The ML-estimated band gap exhibited by Ag2 Eu1 S4 Si1 (P3121, no. 152) is 2.57 eV.
The ML-estimated Young's modulus exhibited by Cr2 S4 Sn1 is 95 GPa.
The ML-estimated band gap exhibited by Fe1 La4 S10 Y2 (Pbcm, no. 57) is 1.30 eV.
The ML-estimated mean atomic volume exhibited by SrIn1.99Ga0.01O4 is 13.61 Å³.
The ML-estimated rigidity modulus exhibited by N2Cu (I4/mcm) is 26.1 GPa.
The ML-estimated elastic constant C11 exhibited by RbTl0.29Te1.71O6 is 130 gigapascals.
The ML-estimated mean atomic volume exhibited by K2CdH4(SO5)2 is 12.02 Å³.
The ML-estimated photoelectric threshold exhibited by As3 Sn1 Tm1 Zn1 is 5.16 electron volts.
The ML-estimated point of fusion exhibited by Cs2 Hf1 Pb1 S4 (C2/c, no. 15) is 1200 K.
The ML-estimated refractive index exhibited by B3 Cd2 H8 I2 O12 is 1.73.
The ML-estimated formation enthalpy exhibited by Cu3Si2O7 is -2.1 eV/atom.
The ML-estimated mean atomic volume exhibited by Se4SnBr6 is 33.8 Å³.
The ML-estimated band gap exhibited by Ag3 P1 Se3 is 1.91 eV.
The ML-estimated band gap exhibited by Cl3 Fe1 O9 is 2.82 eV.
The ML-estimated Debye temperature exhibited by Al2 Mg1 Te4 is 199 K.
The ML-estimated elastic constant C12 exhibited by Mo0.83Re0.17 (Im-3m) is 174 GPa.